Machine-learning estimates for materials that may not exist (not calculations):

ML-r2SCAN gives V2InGa3O9 (Pbam, #55) (remark: without LO-TO splitting) a top optical phonon of 784 cm⁻¹.

ML-r2SCAN with HSE06 band edges gives a W-for-Ta substitution in Zn2TaN3 (Cmc21, #36) (remark: further charges may be stable) a transition level above valence band (+1/0) of 2.77 eV.

ML-r2SCAN+rVV10 predicts that amorphous GaInAsSe (atomic ratio Ga:In:As:Se = 33:6:11:50) (remark: a learned potential made the glass) has a Young's modulus of 39.3 GPa.

ML-r2SCAN predicts that amorphous SbTeSe (atomic ratio Sb:Te:Se = 22:35:43) (remark: a learned potential made the glass) has a static dielectric constant of 31.8.

ML-r2SCAN+rVV10 with HSE06 band edges predicts that a Si-for-In substitution in Ba4In2Te2Se5 (P4/mbm, #127) (remark: further charges may be stable) has a transition level above valence band (0/-1) of 2.03 eV.

ML-r2SCAN gives Au with Cr in solid solution (600 K) a free energy of segregation to grain boundaries of -0.10 eV.

ML-r2SCAN predicts that Fe3NiGe9B3 (P4bm) (remark: without LO-TO splitting) has a top optical phonon of 640 cm⁻¹.

ML-DD-RSH-CAM gives O vacancy in Mg2SiO4 (Pnma) (remark: further charges may be stable) a transition level above valence band (+1/0) of 4.99 eV.

ML-r2SCAN+rVV10 gives NiGe(011) (MnP structure) with a Co(0001) overlayer (remark: this method failed a lab check) a work of separation of 2.88 J/m².

ML-r2SCAN gives amorphous GeAsP (atomic ratio Ge:As:P = 45:50:5) (remark: a learned potential made the glass) a static dielectric constant of 20.7.

ML-r2SCAN+rVV10 gives a V2TlSb2(100) slab (P4/nmm, #129) a work function of 4.20 eV.

ML-r2SCAN+rVV10 gives K2RuCl6 (C2/m, #12) an energy of formation of -1.52 eV per atom.

an ML model of the study of adsorption in HSE06 (starting from r2SCAN's structures) gives a ZnIn2SiN4(010) slab (Pc, #7) an adsorption energy of H2O by HSE06 of -1.05 eV.

ML-r2SCAN predicts that Sr2ErCu2GaO7 (Ima2, #46) (remark: without LO-TO splitting) has a top optical phonon of 698 cm⁻¹.

ML-r2SCAN+rVV10 gives a hexagonal Sc2O2S(0001)/rhombohedral NiCl2(0001) junction (remark: this method failed a lab check) a work of separation of 0.26 J/m².

ML-r2SCAN gives crystalline Hf3Cd in contact with a-HfSiO4 (remark: a learned potential made the glass) a unrelaxed work of separation of 2.68 J/m².

ML-r2SCAN predicts that a dilute Sc solute in Sn (Fd-3m) has a heat of solution from its element of 0.49 eV.

ML-r2SCAN predicts that the (11-20) surface of W4Se5S3 (R3m) has an ionization potential of 4.95 eV.

ML-r2SCAN predicts that a La3Ag4Al4(101) slab (Immm, #71) has a work function of 2.91 eV.

ML-r2SCAN+rVV10 with HSE06 band edges gives a Mn-for-Cd substitution in CdIn2Se2S2 (P1, #1) (at the chemical potential limit most favorable to the defect) (remark: further charges may be stable) a formation energy with Fermi level in mid gap of 0.02 eV.

an ML model of the study of adsorption in HSE06 (starting from r2SCAN's structures) gives the (110) surface of Y3Ti2Ga2Ag4Sn3 (P4/mmm) an adsorption energy of S by HSE06 of -2.79 eV.

ML-r2SCAN gives a neutral vacancy on the Mn sublattice in Ti3Mn (Pmmn, #59) (under manganese-rich conditions) a defect formation energy of 2.16 eV.

ML-r2SCAN+rVV10 predicts that Mg3Rh2Bi4 (C2/m, #12) has a shear modulus of 15.5 GPa.

ML-r2SCAN gives amorphous Si20.8B8.2Al6.8O64.2 (remark: a learned potential made the glass) a static dielectric constant of 4.15.